Estimated by a model fitted to DFT

estimated r²SCAN+rVV10 run on fcc Cu(100)/tetragonal PtS(112) junction (remark: this method failed a lab check: work of separation) finished: interface separation energy = 2.4 J m⁻²
estimated r²SCAN+rVV10 run on Pbcm CaNb2O4(010) on Fm-3m NiO(100) finished: interface separation energy = 0.8 J m⁻²
estimated r²SCAN+rVV10 run on hexagonal Zr5Ge3(0001)/B2 HoHg(111) junction finished: interface separation energy = 2.7 J m⁻²
estimated r²SCAN+rVV10 run on hexagonal Pt2B(10-10)/trigonal Ti6O(0001) junction finished: interface separation energy = 5.5 J m⁻²
estimated r²SCAN+rVV10 run on hexagonal Cd(0001)/orthorhombic perovskite LaCrO3(110) junction (remark: this method failed a lab check: work of separation) finished: interface separation energy = 0.8 J m⁻²
estimated r²SCAN+rVV10 run on tetragonal FePt(100)/cubic ZrOS(110) junction (remark: this method failed a lab check: work of separation) finished: interface separation energy = 1.7 J m⁻²
estimated r²SCAN+rVV10 run on monoclinic CuAl(001)/cubic NbO(100) junction finished: interface separation energy = 2.9 J m⁻²
estimated r²SCAN+rVV10 run on cubic NiMnSb(111)/tetragonal K2PdCl4(201) junction (remark: this method failed a lab check: work of separation) finished: interface separation energy = 1.2 J m⁻²
estimated r²SCAN+rVV10 run on monoclinic TaSe3(001)/cubic BaSnO3(110) junction (remark: this method failed a lab check: work of separation) finished: interface separation energy = 0.9 J m⁻²
estimated r²SCAN+rVV10 run on R-3m B6O(01-12) on R-3c LaAlO3(01-12) finished: interface separation energy = 2.4 J m⁻²
estimated r²SCAN+rVV10 run on cubic NdSe(100)/bct In(101) junction finished: interface separation energy = 1.1 J m⁻²
estimated r²SCAN+rVV10 run on P4/mmm CuAu(001) on P63mc MoN(10-10) finished: interface separation energy = 3.3 J m⁻²